| Compound | Functional | Remark | Electron barrier [eV] |
|---|---|---|---|
| TiO1.45N0.36 on a GaSb substrate | ML-r2SCAN with hybrid band edges | a learned potential made the glass; this method failed a lab check | 0.52 |